Surrogate-model predictions

compound	symmetry	system	functional	remark	result
wurtzite GaN	P63mc	extra, interstitial nitrogen atom beside carbon substituting for nitrogen	surrogate HSE06	shallow levels aren't counted	thermodynamic +4/+3 level above the valence band 0.33 eV
3C-SiC	-	one N atom in place of a host C atom with F at an interstitial site as its nearest neighbour	ML-HSE06	shallow levels aren't counted	position of the +2/0 level above the VBM 0.28 eV
bulk 2H-MoS2	-	complex of Ga replacing a Mo atom and a vacant Mo site	ML-estimated HSE06	shallow levels aren't counted	transition level above valence band (0/-1) 0.29 eV
monoclinic HfO2	-	interstitial Fe beside As replacing a Hf atom	ML-predicted HSE06	shallow levels aren't counted	transition level above valence band (+2/+1) 2.7 eV
B1 MgO	-	Br_O-La_Mg pair	surrogate HSE06	shallow levels aren't counted	transition level for +2/0 relative to the VBM 5.77 eV
θ-Al2O3	-	interstitial Be paired with an extra, interstitial Cu atom	ML-estimated HSE06	shallow levels aren't counted	transition level above valence band (+1/-1) 5.99 eV
monoclinic ZrO2	-	extra Co atom between lattice sites and the W-on-Zr substitution side by side	ML-predicted HSE06	shallow levels aren't counted	+4/+3 charge-state transition energy above the VBM 2.14 eV
β-Si3N4	-	As on the N site paired with Fe on the Si site	ML-HSE06	shallow levels aren't counted	(+2/+1) level measured from the valence band maximum 0.62 eV
beta-Ga2O3	C2/m	P_Ga-V_O complex	surrogate HSE06	shallow levels aren't counted	+4/+2 ionization level above the VBM 2.3 eV
quartz (SiO2)	P3221	nearest-neighbour pair of the Be interstitial and the N-on-O substitution	ML-predicted HSE06	shallow levels aren't counted	+2/+1 thermodynamic level (from VBM) 0.32 eV
InGaZnO4	P2/m	Mn substituting for In in the first coordination shell of the Li-on-Zn substitution, an ordered alloy	ML-HSE06	shallow levels aren't counted	thermodynamic charge transition level (0/-1) from the valence band 1.31 eV
zinc-blende GaAs	F-43m	Sb on Ga's site next to interstitial O	ML-HSE06	shallow levels aren't counted	position of the +1/0 level above the VBM 1.3 eV